Approximate values from a learned model for possibly hypothetical materials (not first-principles results).

When the (131) surface of BZr2 in Cmcm is calculated with ML-RPBE, the adsorption energy of H by RPBE is -1.12 eV. When BaSO₄ in P4₂/mcm is calculated with ML-r²SCAN, the formation energy is -2.34 eV/atom. We ran ML-GW (G0W0@r2SCAN) on Eu₂SF₂ in Pm and found that its estimated band gap is 1.88 eV. When the junction between InAlAs (In content 18.75%) and InAlP (In content 31.25%) (substrate: In₀.₃₁₂₅Al₀.₆₈₇₅P(001)) is calculated with ML-HSE06 with spin–orbit coupling (remark: this method failed a lab check), the electron barrier from the first layer into the second is -0.08 eV. When LuLaSi₂Se₆ in R3 is calculated with ML-r²SCAN (remark: without LO-TO splitting), the highest zone-center phonon frequency is 500 cm-1. When Zr₆KSe₈ in P2₁ is calculated with ML-r²SCAN, the formation energy is -1.52 eV/atom. We ran ML-r2SCAN+rVV10 with HSE06 band edges on monolayer MoTe2 on PdBi2 (remark: this method failed a lab check) and found that its electron barrier is 0.37 eV. When Nb_W in MoW₇Se₁₆ in P6̄m2 is calculated with ML-r2SCAN+rVV10 with HSE06 band edges (remark: further charges may be stable), the transition level above valence band (0/-1) is 0.10 eV. We ran ML-r2SCAN+rVV10 with HSE06 band edges on F-43m GaP(110) on P-3m1 CaZn2As2(0001) and found that its valence offset (film less substrate) is -0.65 eV. When trigonal BaMg₂Sb₂(101̄1)/orthorhombic LaOS(201) is calculated with ML-r2SCAN+rVV10 (remark: this method failed a lab check), the work of separation is 0.85 J/m². We ran ML-r²SCAN on Mn4Be2NiIrPd4 in P-31c and found that its formation energy is -0.42 eV/atom. When BiYLa in I4/mmm is calculated with ML-r2SCAN+rVV10, the bulk modulus is 56 GPa. We ran ML-r²SCAN on the MgRaO₂ (130) surface in Cmcm and found that its ionization energy is 3.29 eV. When the PdRh₄Ru₂ (0001) surface in R3̄m is calculated with ML-r²SCAN, the adsorption energy of H by r2SCAN is -0.44 eV. When Sn₄In₆Sr₄Ba₆Ge₅ in C2/m is calculated with ML-r²SCAN, the shear modulus is 23.7 GPa. We ran ML-r²SCAN on LaSc₃Zn₈Ge₃Ir in Cm and found that its shear modulus is 53 GPa. We ran ML-r²SCAN on Sr13Ca26Mn6 in P-1 and found that its plasma frequency is 1.38 eV. We ran ML-r2SCAN+rVV10 on melt-quenched amorphous Si₂₅Te₃₅S₄₀ (remark: a learned potential made the glass) and found that its density is 3.33 g/cm³. When GaCrV₄ in C2/m is calculated with ML-r²SCAN, the shear modulus is 83 GPa. We ran ML-r2SCAN+U+rVV10 on the Zr₁₁O₆ (101̄0) surface in P31m and found that its surface energy is 1.98 J/m2. We ran ML-r2SCAN+rVV10 on NaCaAs in F-43m and found that its hole mass is 2.91 m_e. We ran ML-r2SCAN with HSE06 band edges on AuGa₂/ZnO(0001̄) (remark: this method failed a lab check) and found that its electron barrier is 0.01 eV. We ran ML-r2SCAN+rVV10 on Ga(010) deposited on CaZrO₃(001) (orthorhombic perovskite structure) (remark: this method failed a lab check) and found that its work of separation is 1.06 J/m². When PdTlLi₂Cl₆ in P1̄ is calculated with ML-r2SCAN+rVV10 and PBEsol+U, the static dielectric constant is 12.2. When Mn₈Sr₃Ba₉O₃₂ in Pna2₁ is calculated with ML-r2SCAN+U, the bulk modulus is 67 GPa. We ran ML-r²SCAN on Na2CaTe in I4/mmm and found that its phonon-limited resistivity at 300 K is 20.7 μΩ cm. When CaGeN in R3̄m is calculated with ML-r²SCAN, the bulk modulus is 76 GPa. We ran ML-r²SCAN on Al₄Ga in Im3̄m and found that its shear modulus is 23.2 GPa. We ran ML-HSE on Rb on Te's site in RbGa3Te4 in Cm (remark: further charges may be stable) and found that its transition level above valence band (+1/0) is 0.79 eV. We ran ML-HSE on Ag2Hg3Se4 in C2/c and found that its estimated band gap is 0.83 eV. When SnInSiP in Cc is calculated with ML-r2SCAN+rVV10, the static dielectric constant is 15.4. When melt-quenched amorphous 67.1TeO₂–14.8Ga₂O₃–14.2Y₂O₃–3.9ZnO (mol%) is calculated with ML-r2SCAN+rVV10 (remark: a learned potential made the glass), the density is 5.34 g/cm³.